Estimates for ideal, clean interfaces

{"compound": "cubic Ta3Al2C(110) grown on cubic Nb3Pt(110)", "method": "ML-estimated r²SCAN+rVV10", "work of separation per unit area [J m⁻²]": 5.14}
{"compound": "cubic LaPd3(100) grown on tetragonal TaMoN(001)", "method": "ML-estimated r²SCAN+rVV10", "work of separation per unit area [J m⁻²]": 2.24}
{"compound": "P63/m Nb3Se4(11-20) on P4/nmm Ta2Se(001)", "method": "ML-estimated r²SCAN+rVV10", "work of separation per unit area [J m⁻²]": 0.32}
{"compound": "hexagonal Ta2GaC(0001) grown on hexagonal LaZn5(10-10)", "method": "ML-estimated r²SCAN+rVV10", "work of separation per unit area [J m⁻²]": 3.66}
{"compound": "C15 HfMo2(111) grown on tetragonal MnGa(001)", "method": "ML-estimated r²SCAN+rVV10", "work of separation per unit area [J m⁻²]": 4.53}
{"compound": "orthorhombic Cu3Sn(021) grown on D0a TaNi3(010)", "method": "ML-estimated r²SCAN+rVV10", "work of separation per unit area [J m⁻²]": 3.56}
{"compound": "tetragonal Ti4O5(101) grown on CrB-type TaB(010)", "method": "ML-estimated r²SCAN+rVV10", "work of separation per unit area [J m⁻²]": 4.45}
{"compound": "WC-type ZrTe(11-20) grown on cubic Fe(110)", "method": "ML-estimated r²SCAN+rVV10", "work of separation per unit area [J m⁻²]": 2.53}